A fitted model's guesses.

Calculations on the ZnGeP2(110) [I-42d]/CuScO2(11-22) [P63/mmc] interface with ML-r²SCAN+rVV10 (remark: this method failed a lab check) yield an ideal work of separation (W_sep) of 1.23 J/m^2.

With ML-r²SCAN+rVV10, we obtain for the CrB4(100) [Pnnm]/SrIn2O4(001) [Pnma] interface (remark: this method failed a lab check) an ideal work of separation (W_sep) of 2.68 J/m^2.

Calculations on the TaP(001) [I41md]/LiGa(110) [Fd-3m] interface with ML-r²SCAN+rVV10 (remark: this method failed a lab check) yield an ideal work of separation (W_sep) of 3.19 J/m^2.

Calculations on the ZrSi2(010) [Cmcm]/Ir3Si4(100) [Pnma] interface with ML-r²SCAN+rVV10 (remark: this method failed a lab check) yield an ideal work of separation (W_sep) of 3.47 J/m^2.

With ML-r²SCAN+rVV10, we obtain for the Y2C(0001) [R-3m]/W(110) [Im-3m] interface (remark: this method failed a lab check) an ideal work of separation (W_sep) of 3.21 J/m^2.

Calculations on the ScAlN2(100) [Pmc21] [wurtzite (11-20)]/PbS(100) [Fm-3m] interface with ML-r²SCAN+rVV10 (remark: this method failed a lab check) yield an ideal work of separation (W_sep) of 1.13 J/m^2.

Calculations on the Ti2N(110) [P42/mnm]/YAlO3(001) [Pnma] interface, fit 2 with ML-r²SCAN+rVV10 (remark: this method failed a lab check) yield an ideal work of separation (W_sep) of 2.70 J/m^2.

With ML-r²SCAN+rVV10, we obtain for the Ca2Ta2O7(100) [Fd-3m]/MgS(100) [Fm-3m] interface (remark: this method failed a lab check) an ideal work of separation (W_sep) of 0.85 J/m^2.

Calculations on the Si2CN4(100) [Aea2]/SiC2N4(100) [Pn-3m] interface with ML-r²SCAN+rVV10 (remark: this method failed a lab check) yield an ideal work of separation (W_sep) of 1.42 J/m^2.

Calculations on the PrSF(001) [P4/nmm]/BaO2(001) [I4/mmm] interface with ML-r²SCAN+rVV10 (remark: this method failed a lab check) yield an ideal work of separation (W_sep) of 0.43 J/m^2.

With ML-r²SCAN+rVV10, we obtain for the Ru(0001) [P63/mmc]/AlInN2(110) [Pmc21] [wurtzite (10-10)] interface (remark: this method failed a lab check) an ideal work of separation (W_sep) of 2.66 J/m^2.

Calculations on the LaNbO4(110) [C2/c]/Si(100) [Fd-3m] interface, fit 4 with ML-r²SCAN+rVV10 (remark: this method failed a lab check) yield an ideal work of separation (W_sep) of 1.11 J/m^2.

With ML-r²SCAN+rVV10, we obtain for the Si3N4(11-20) [P63/m]/SrZnO2(001) [Pnma] interface (remark: this method failed a lab check) an ideal work of separation (W_sep) of 2.80 J/m^2.

With ML-r²SCAN+rVV10, we obtain for the FeAl6(001) [Cmcm]/Au(100) [Fm-3m] interface (remark: this method failed a lab check) an ideal work of separation (W_sep) of 3.23 J/m^2.

With ML-r²SCAN+rVV10, we obtain for the ZnF2(100) [P42/mnm]/Ac2O3(0001) [P-3m1] interface (remark: this method failed a lab check) an ideal work of separation (W_sep) of 1.32 J/m^2.

With ML-r²SCAN+rVV10, we obtain for the Au(110) [Fm-3m]/Au(100) [Fm-3m] interface, fit 2 (remark: this method failed a lab check) an ideal work of separation (W_sep) of 2.52 J/m^2.